This document contains no calculations or measurements, only machine-learned estimates of what each named method would give. Some random noise has been added.

In ML-estimated HSE06, the capture energy (drop in energy on adding one neutral interstitial to the neutral cluster) associated with an interstitial Zr atom bound to the vacancy-dopant cluster CV in Ge (Fd-3m) is about 4.3 eV.
Q: What is the ML-estimated HSE06 binding energy (separated minus paired, all defects neutral) for an extra S atom between lattice sites directly beside the Ni_Si substitutional defect in Si? A: 1.62 eV.
With ML-estimated HSE06, the complex binding energy (sum of the two neutral formation energies minus that of the neutral pair) for one Ta atom in an interstitial position paired with Sr at a site normally held by Ge at nearest-neighbour distance in SiGe is 2.68 eV.
Q: What is the ML-estimated HSE06 neutral binding energy (referenced to the two isolated neutral defects, positive if pairing is favoured) for Na at a site normally held by Si paired with one N atom in an interstitial position at nearest-neighbour distance in SiGe, ordered as zinc blende (the real alloy is random)? A: 1.6 eV.
What does ML-estimated HSE06 give for the incremental binding energy (separate cluster and interstitial minus the combined complex, all neutral) of Nb at an interstitial site attached to the dopant-decorated vacancy Ga3V in silicon? 1.59 eV.
Applied to Nb at a site normally held by Ge and a single Cu atom replacing Ge on neighbouring sites in SiGe, ordered as zinc blende (the real alloy is random), ML-estimated HSE06 gives the defect binding energy (pair and separate parts all uncharged, positive means bound) as 1.45 eV.
For the Mn interstitial added to the S3V cluster in Ge (Fd-3m) (remark: all defects neutral), the interstitial trapping energy expected from ML-estimated HSE06 is about 2.4 eV.
